Wherever a method is named below, the value is a machine-learned estimate of what it would give, not a calculation or measurement. Some random noise has been added.

The ML-estimated HSE06 prediction for the pair binding energy (isolated defects minus complex) for neutral defects of a pair made of silver on a lattice site and a copper interstitial defect (Ag_Ge–Cu_i) in diamond-cubic Ge is about 1.5 eV.
The ML-estimated HSE06 result for the binding energy (positive if they attract) (between neutral defects) of interstitial chlorine adjacent to interstitial nickel in silicon (Si) is 0.98 eV.
Modelling a vacancy with two N and two Bi on neighbouring lattice sites in diamond cubic Si with ML-estimated HSE06, one finds that the overall cluster binding energy (all species neutral, positive when more stable than the fully separated parts) is about 8.6 eV.
For reference, the ML-estimated HSE06 association energy for neutral pair from neutral constituents (positive = bound) for the Li_i–Ta_i pair in zinc-blende Si0.5Ge0.5 (alloy with ordered site occupancy) is 0.7 eV.
In the ML-estimated HSE06 description of the complex formed by a substitutional Cd dopant and a substitutional Cr dopant in germanium, the binding energy E_b for neutral pair from neutral constituents (energy released on pairing) is 0.39 eV.
The ML-estimated HSE06 data give the binding energy E$_b$ (neutral pair from neutral constituents, isolated defects minus complex) for a pair made of interstitial Pd and substitutional Nb (Pd$_\text{i}$–Nb$_\text{Si}$) in diamond cubic elemental silicon as 2.0 eV.
For the binding energy Eb for neutral defects (positive = bound) for Bi on Si's site next to vanadium on Si's site in diamond cubic Si (Fd-3m), the ML-estimated HSE06 value is about 1.52 eV.
What does ML-estimated HSE06 give for the binding energy of the complex (positive if bound) for neutral defects of La on Ge's site next to interstitial Mn in zinc-blende SiGe (F-43m, an ordered alloy)? 2.1 eV.
The ML-estimated HSE06 total vacancy-dopant binding energy for a vacancy whose nearest neighbours include one Ge and one N in diamond cubic Si (Fd-3m) (remark: all defects neutral) is 2.67 eV.
For a substitutional Al atom paired with a substitutional Zr atom (Al_{Si}–Zr_{Si}) in diamond cubic silicon (Fd-3m, #227), ML-estimated HSE06 gives the binding energy of the complex (neutral pair from neutral constituents, positive = bound) as 1.27 eV.
In the ML-estimated HSE06 description of a Ba(Si)-Zn(i) pair in zinc-blende Si0.5Ge0.5 (No. 216, long-range-ordered alloy), the pair binding energy (neutral pair from neutral constituents, isolated defects minus complex) is 2.65 eV.
This section concerns Te on Ge's site next to interstitial Co in diamond-cubic Ge (Fd-3m), whose binding energy (> 0 is attractive) for neutral defects in ML-estimated HSE06 is 0.7 eV.
With ML-estimated HSE06, the incremental binding energy (separate cluster and interstitial minus the combined complex, all neutral) for the nickel interstitial added to the Zn4V cluster in diamond-cubic Ge (Fd-3m) is about 1.2 eV.
The entry for a monovacancy with one Sb substituted in its first shell in diamond-cubic Ge (Fd-3m) after capturing one boron atom in an interstitial position (remark: all defects neutral) records the ML-estimated HSE06 binding energy of the added interstitial as 5.00 eV.
The value we adopt for the ML-estimated HSE06 sequential binding energy (energy with which the preformed neutral cluster holds one further neutral interstitial) of the defect in diamond-cubic Ge (Fd-3m) made by adding an interstitial niobium atom to a single GaV defect is 2.63 eV.
In this work, the pairing energy (neutral pair from neutral constituents, > 0 is attractive) for an O interstitial defect complexed with substitutional Zn (O_i–Zn_Ge) in diamond-cubic Ge (#227) at the ML-estimated HSE06 level is 0.41 eV.
Turning to Fe on Si's site next to Sn on Ge's site in zinc-blende SiGe (F-43m, an ordered alloy), the ML-estimated HSE06 complex binding energy (positive means attraction) for neutral pair from neutral constituents amounts to 0.4 eV.
The ML-estimated HSE06 functional places the cluster binding energy (isolated neutral vacancy and dopants minus the neutral cluster) for a single MgAsV defect in diamond cubic Si (Fd-3m) at about 4.2 eV.
